Estimates for ideal, clean interfaces

When a Tb(0001)/CaTi₂O₄(021) junction is calculated with estimated r²SCAN+rVV10, the work of separation W_sep is 3.2 J/m2.